Every entry in this file is a machine-learned estimate of what the listed functional would return, not a calculated or measured result. Some random noise has been added.

For the tin(100)/hafnium carbide (001) (rock salt structure) stack with S impurities at 4.7e14 cm⁻² between the layers (remark: not checked against measurements), the relaxed work of adhesion expected from ML-estimated r²SCAN is 0.3 J m-2.
Within the ML-estimated HSE06 approximation, the binding energy of the complex for neutral defects (positive means attraction) for C on N's site next to Sb on Ga's site in wurtzite GaN (P63mc) takes the value about 4.0 eV.
We report the ML-estimated r2SCAN+rVV10 relaxed work of separation (cost per unit area of detaching the film, with the impurity on the more favourable face) for titanium aluminide (101) deposited over 10.0 atoms/nm² of Mg on Hf-terminated strontium hafnate (010) (orthorhombic perovskite structure) (remark: this method failed a lab check: a work of adhesion's change between two substrates) as 0.95 J m-2.
In the ML-estimated HSE06 description of a nearest-neighbor Ru_i–Ta_i pair in zinc blende Si0.5Ge0.5 (atomically ordered alloy), the binding energy for neutral pair from neutral constituents (isolated defects minus complex) is about 0.8 eV.
Within the ML-estimated r2SCAN+rVV10 approximation, the work of separation after relaxation for zirconia(-111) (baddeleyite structure) coated with cobalt aluminide (110), with 9.8e14 atoms/cm² of N at the boundary (remark: this method failed a lab check: a work of adhesion's change between two substrates) takes the value 2.1 J m-2.
Next is the S_Si substitutional defect sitting between the Gd3Si5 film and the silicon(110) surface (remark: an idealized interface), where ML-estimated r²SCAN puts the interface segregation energy (referenced to the dopant inside the semiconductor, negative if the best interface site attracts it) at -4.22 eV.
For a system consisting of the Ag interstitial at the interface that SiGe(001) forms with cobalt disilicide (remark: an idealized interface), the ML-estimated r²SCAN minimum segregation energy (interface minus semiconductor interior, at the most favourable site) is about -2.1 eV.
Turning to an overlayer of copper(111) on Sc-terminated scandium diboride (0001) (aluminium diboride structure) with Ti impurities at 6.5e14 cm⁻² at the buried interface (remark: not checked against measurements), the ML-estimated r²SCAN work of separation amounts to 3.3 J m-2.
What does ML-estimated HSE06 give for the binding energy (neutral pair from neutral constituents, isolated defects minus complex) of a strontium–nitrogen defect pair (Sr<sub>Ti</sub>–N<sub>O</sub>) in rutile (titanium dioxide)? 1.0 eV.
In the case of the Cd_Si–Ni_Si complex in zinc blende SiGe (F-43m, an ordered alloy), the binding energy of the complex for neutral pair from neutral constituents (energy released on pairing) from ML-estimated HSE06 is 0.1 eV.
The segregation energy per dopant atom obtained with ML-estimated r²SCAN for B substituting for Ge at the interface between amorphous Sc0.9Si0.1O1.55 and germanium(001) (remark: an idealized interface; a learned potential made the glass) is about -1.6 eV.
For the pair binding energy (positive = bound) for neutral pair from neutral constituents for Be on Ge's site next to interstitial Mn in zinc-blende SiGe (F-43m, an ordered alloy), the ML-estimated HSE06 value is about 1.78 eV.
Note that the ML-estimated HSE06 pair binding energy (neutral pair from neutral constituents, energy cost of separating the pair) for substitutional Ca next to substitutional La in diamond cubic Si is about 2.5 eV.
In the ML-estimated r²SCAN description of interstitial Zr at the amorphous AlO1.29N0.14/silicon(001) interface (remark: an idealized interface; a learned potential made the glass), the segregation energy (best interface site versus semiconductor bulk, negative values favour pile-up) is -0.3 eV.
